L21 CeAu₂In | ML-r2SCAN | plasma frequency: 4.69 eV
Sc₆GaAl (space group I4/mmm) | ML-r2SCAN | plasma frequency: 2.18 eV
Sc4ZrN2 (space group P3m1) | ML-r2SCAN | plasma frequency: 2.16 eV
Nb₂FeSiNi₂ (space group P6₃/mmc) | ML-r2SCAN | plasma energy in r2SCAN: 2.27 eV
Cu₃Sn₂P (space group Cmc2₁) | ML-r2SCAN | plasma frequency: 4.44 eV
CaY₃Ir₈ (space group R3m) | ML-r2SCAN | plasma frequency: 2.87 eV
W10Si3N3 (space group Fmm2) | ML-r2SCAN | plasma frequency: 3.56 eV
ZrPd₂Pt₅ (space group I4/mmm) | ML-r2SCAN | plasma frequency: 4.06 eV
Zr2(PO4)3 (space group R-3c) | ML-r2SCAN, from the Fermi surface | mean plasma frequency: 0.64 eV
Li₂ScUS₄ (space group P2/m) | ML-r2SCAN+rVV10 | plasma frequency: 0.93 eV
PtAg₅Zn₆ (space group C2/m) | ML-r2SCAN | plasma frequency: 7.53 eV
Rh3ZnNi2 (space group P4/mmm) | ML-r2SCAN | plasma frequency: 5.59 eV
Sc₂Ni₂Bi₇Pd₆ (space group P3m1) | ML-r2SCAN+rVV10 | plasma frequency: 3.64 eV
BaFe2Ga9 (space group P6/mmm) | ML-r2SCAN | plasma frequency: 2.38 eV
Ti₂PdAl (space group R3m) | ML-r2SCAN+rVV10 | plasma frequency: 3.02 eV
La4Ga3CoRh4 (space group P4/nmm) | ML-r2SCAN | plasma frequency: 2.37 eV
Li₅PtZn₂ (space group Pbam) | ML-r2SCAN | plasma frequency: 5.31 eV
BaAg₂In (space group P6₃/mmc) | ML-r2SCAN | plasma frequency: 4.83 eV
La₂Ta₁₅Cu₆Si₅Ag₂ (space group I4̄2m) | ML-r2SCAN | plasma frequency: 2.16 eV
Ta₃NbW₂ (space group P4/mmm) | ML-r2SCAN | plasma frequency: 7.27 eV
Hf₃V₂Ni₁₂Os₂Pd₃ (space group R3̄m) | ML-r2SCAN | plasma frequency: 2.37 eV
ScTe₁₄Zr (space group P4/mmm) | ML-r2SCAN | plasma frequency: 3.82 eV
Nb₂RuAu (space group I4/mmm) | ML-r2SCAN | plasma frequency: 6.29 eV
Ca₃Pd₂Ag₄ (space group C2/m) | ML-r2SCAN | plasma frequency: 4.74 eV
Y₃RuPd₂ (space group P4/mmm) | ML-r2SCAN | plasma frequency: 4.75 eV
Ti₃Cu₄Ge₄ (space group Immm) | ML-r2SCAN | plasma frequency: 2.65 eV
CoNi₈ (space group I4/mmm) | ML-r2SCAN | plasma frequency: 6.55 eV
LiLaV₂O₅F (space group P4/mmm) | ML-r2SCAN, from the Fermi surface | mean plasma frequency: 1.92 eV
Sc2Cu4GaY3 (space group F-43m) | ML-r2SCAN | plasma frequency: 2.70 eV
Y₂Se (space group Cmcm) | ML-r2SCAN | plasma frequency: 2.50 eV
Zr3Rh2Ge (space group P4/mmm) | ML-r2SCAN | plasma frequency: 4.29 eV
Mg8Sc3Fe4Cu9 (space group Pmm2) | ML-r2SCAN | plasma frequency: 3.22 eV